| Crystal | Symmetry | Functional | Predicted bandgap [eV] |
|---|---|---|---|
| ordered ZnSe₀.₅S₀.₅ | I4̄2d, No. 122 | ML-r2SCAN | 2.28 |
| AlIn2TcAg6Au | C2/m | ML-r2SCAN | 0.00 |